Surrogate-model predictions

crystal & method & work of separation [J/m²] \\
\hline
P4/mmm TiAl(001) on P6/mmm SrPd5(0001) & surrogate r2SCAN+rVV10 & 5.3 \\